Estimates, from a fitted model

For each compound: ML-estimated formation enthalpy [eV/atom]; ML-estimated Debye temperature [K]
La₀.₂Nd₀.₈CoO₂.₉₈₅ is -2.58 478
KGdO₂ is -3.00 375
Nb₆Mg₇ is 0.05 345
K4Ca3I10 is -1.80 137
ZrBr₄ is -1.58 127
Zr₀.₉₇Ti₀.₀₃N₀.₈₇ is -1.87 579
ZrNi₄ is -0.42 386
La5In3 is -0.52 170